Surrogate-model predictions

Within ML-predicted r2SCAN+rVV10, the Fm-3m Pt (111)/Fm-3m Co (110) interface is found to have a work of separation of 4.8 J/m².
the I4/mmm WSi2 (001)/I4/mmm TaNi2 (001) interface was studied in ML-predicted r2SCAN+rVV10, where its work of separation equals 4.9 J/m².
Within ML-predicted r2SCAN+rVV10, the P6/mmm SrAg5 (0001)/P4mm BaTiO3 (100) interface (remark: this method failed a lab check: work of separation) is found to have a work of separation of 1.2 J/m².
the Pmmn Ag3Sn (100)/Pnma SrCaGe (100) interface was studied in ML-predicted r2SCAN+rVV10 (remark: this method failed a lab check: work of separation), where its work of separation equals 1.1 J/m².
the Pnnm CuSe2 (010)/R-3m Sb2Te3 (0001) interface was studied in ML-predicted r2SCAN+rVV10 (remark: this method failed a lab check: work of separation), where its work of separation equals 0.3 J/m².
the P63/mmc Hf (10-11)/Fd-3m Fe3O4 (110) interface was studied in ML-predicted r2SCAN+rVV10, where its work of separation equals 3.7 J/m².
the Pmmn CuTe (001)/P63cm YInO3 (10-10) interface was studied in ML-predicted r2SCAN+rVV10 (remark: this method failed a lab check: work of separation), where its work of separation equals 0.4 J/m².
P41212 SiO2(100) on I4/mmm Ba2ZrS4(001) was studied in ML-predicted r2SCAN+rVV10, where its work of separation equals 1.9 J/m².
the Fddd TiGe2 (001)/P4/nmm Ta2Se (001) interface was studied in ML-predicted r2SCAN+rVV10, where its work of separation equals 0.7 J/m².
the P4132 Mo3Al2C (110)/Cmcm Nb2B3 (010) interface was studied in ML-predicted r2SCAN+rVV10, where its work of separation equals 4.6 J/m².
the P-31c Ti6O (10-10)/P63/m Nb3S4 (10-10) interface was studied in ML-predicted r2SCAN+rVV10, where its work of separation equals 3 J/m².
the I-4 Ni3P (100)/Im-3m Na (110) interface was studied in ML-predicted r2SCAN+rVV10, where its work of separation equals 1.5 J/m².
Within ML-predicted r2SCAN+rVV10, the Im-3m Ta (110)/I4/mcm Mo5Ge3 (110) interface is found to have a work of separation of 4.5 J/m².
the Pm-3m TbHg (110)/R-3m Sb (0001) interface was studied in ML-predicted r2SCAN+rVV10, where its work of separation equals 1.4 J/m².
Within ML-predicted r2SCAN+rVV10, R-3m PtTe(0001) on P6422 TaSi2(0001) is found to have a work of separation of 1.4 J/m².
the Fddd Ag2SO4 (011)/Pnma CaSnO3 (100) interface was studied in ML-predicted r2SCAN+rVV10, where its work of separation equals 1.2 J/m².
the Fm-3m TiC (100)/Pnma AlO2H (100) interface was studied in ML-predicted r2SCAN+rVV10 (remark: this method failed a lab check: work of separation), where its work of separation equals 0.4 J/m².
the P63/mmc Mg (10-10)/Fm-3m ZrB12 (110) interface was studied in ML-predicted r2SCAN+rVV10, where its work of separation equals 2.5 J/m².
Within ML-predicted r2SCAN+rVV10, the Pmmn Cu3Al (100)/P63/mmc K3Sb (0001) interface (remark: this method failed a lab check: work of separation) is found to have a work of separation of 0.7 J/m².
the P63/mmc AlTi4N3 (0001)/R-3m RbPrSe2 (0001) interface was studied in ML-predicted r2SCAN+rVV10 (remark: this method failed a lab check: work of separation), where its work of separation equals 0.6 J/m².
Within ML-predicted r2SCAN+rVV10, the R-3m Ti5Al2C3 (0001)/Fd-3m LaRh2 (111) interface is found to have a work of separation of 3.2 J/m².
Within ML-predicted r2SCAN+rVV10, the Im-3m Nb (110)/P6/mmm ScB2 (10-11) interface is found to have a work of separation of 4 J/m².
Within ML-predicted r2SCAN+rVV10, the R-3m RbLaO2 (10-14)/I-4 Cu2ZnSnS4 (001) interface is found to have a work of separation of 1.2 J/m².
the Pm-3m MgAu (110)/I4/mcm Zr2Si (211) interface was studied in ML-predicted r2SCAN+rVV10, where its work of separation equals 2.4 J/m².